Surrogate-model predictions

ML-predicted HSE06 run on wurtzite GaN (P63mc), nearest-neighbour pair of Cu substituting for Ga and one Li atom in place of a host Ga atom finished: reaction energy gain for Cu_Ga(-2) + Li_Ga(-2) → Cu_Ga–Li_Ga(-4) = -1.83 eV